Learned estimates of DFT results for materials that may not exist

According to ML-r2SCAN, monoclinic CeSi7O16 in Cm, monoclinic has a shear elastic modulus of 25.7 GPa.
According to ML-HSE06, a Sb dopant on a Ga site in monoclinic Ga7BN8 in Cm, monoclinic (remark: further charges may be stable) has a trap level Et − Ev (0/1+) of 2.52 eV.
According to ML-HSE06 + spin-orbit coupling, the Hg0.5Mg0.5Te/In0.0625Al0.9375As0.375Sb0.625 heterojunction on CdTe(110) (remark: this method failed a lab check) has a valence band offset ΔEv (positive if lower in In0.0625Al0.9375As0.375Sb0.625) of -0.52 eV.
According to ML-r2SCAN, orthorhombic AlNbGa2 in Cmcm, orthorhombic has a bulk elastic modulus of 134 GPa.
According to an ML model of a learned potential, amorphous (SiO2)0.792(MgO)0.104(Ta2O5)0.042(TiO2)0.062 has a density of 2.69 g/cc.
At the ML-HSE06 + spin-orbit coupling level, In0.75Al0.25P/In0.9375Al0.0625As0.4375Sb0.5625 on InP(001) (remark: this method failed a lab check) shows a valence band offset ΔEv (positive if lower in In0.9375Al0.0625As0.4375Sb0.5625) of -1.21 eV.
At the ML-r2SCAN level, the cadmium telluride (110)–Sc2Pt interface shows an interfacial energy of -0.19 J m-2.
According to ML-r²SCAN with HSE06's shift, amorphous Ge35As10Se55 (at.%) (remark: a learned potential made the glass; this method failed a lab check) has an estimated Tauc gap of 1.27 eV.
At the ML-HSE06 level, tetragonal RaCuSi4O10 (100) in P4/ncc, tetragonal (from the bulk band edges) shows an ionisation energy of 7.79 eV.
According to ML-HSE06, orthorhombic NaSrReH9 in Pnma, orthorhombic has an estimated E_gap of 0.06 eV.
According to ML-r²SCAN+rVV10 with HSE06 band edges, a film of zirconium disulfide (0001) (P-3m1) on copper indium diselenide (101) (I-42d) has a valence band offset ΔEv (positive if lower in CuInSe2) of -0.82 eV.
According to ML-r2SCAN, rhombohedral CaZr2YO6 in R3, rhombohedral has a me* of 2.62 m_e.